To the reader: each result here is what a machine-learned model estimates the named functional would give, not a calculation or measurement. Some random noise has been added.

The ML-predicted HSE06 prediction for the total binding energy of a dopant-vacancy complex of composition SSi2V in diamond-cubic Ge (Fd-3m) (remark: all defects neutral) is 2.0 eV.
This section concerns the Zn-As pair (Znᵢ–As_Ge) in zinc-blende Si₀.₅Ge₀.₅ (F-43m, long-range-ordered alloy), whose binding energy (positive if they attract) (between neutral defects) in ML-predicted HSE06 is 0.1 eV.
We report the ML-predicted HSE06 binding energy (positive if they attract) (between neutral defects) for Ru on Si's site next to vanadium on Si's site in zinc-blende SiGe (F-43m, an ordered alloy) as 0.84 eV.
The neutral-interstitial binding energy obtained with ML-predicted HSE06 for the complex formed when an extra Zr atom between lattice sites joins a dopant-vacancy complex of composition Al4V in Ge is 2.0 eV.
For reference, the ML-predicted HSE06 pairing energy (neutral defects, positive = bound) for the complex formed by substitutional Cr on the Si site and substitutional vanadium on the Ge site in zinc-blende SiGe (ordered alloy) is 2.8 eV.
Property: E_bind (energy released on pairing) for neutral pair from neutral constituents; system: the (Cr_Ge + B_i) complex in α-Ge; ML-predicted HSE06 value: 2.80 eV.
For a Ba–C defect pair ($\mathrm{Ba_{Si}}$–$\mathrm{C_{i}}$) in Si, the binding energy E$_{b}$ (> 0 is attractive) for neutral defects expected from ML-predicted HSE06 is about 1.9 eV.
The ML-predicted HSE06 data give the binding energy of the complex (neutral pair from neutral constituents, positive if bound) for Na on Si's site next to interstitial vanadium in diamond cubic Si (Fd-3m) as 2.5 eV.
With the ML-predicted HSE06 functional, the binding energy of the complex for neutral defects (energy cost of separating the pair) for the F_Ge-Cr_i associate in Ge works out to about 2.08 eV.
